Properties predicted by machine learning for materials that may not exist

When tetragonal Ga₂WNb₅ (P4̄m2, #115) is calculated with ML-DFT (r2SCAN), the B0 is 186 GPa.
When rhombohedral AuRh₃Sc₈Mg₂ (R3̄m, #166) is calculated with ML-DFT (r2SCAN), the B0 is 85 GPa.
We ran ML-DFT (r2SCAN) on rhombohedral Sn₄CuS₈ (R3̄m, #166) and found that its B0 is 48.8 GPa.
We ran ML-DFT (r2SCAN) on orthorhombic Tc₆Ti₁₄Hf₇ (Ibca, #73) and found that its B0 is 143 GPa.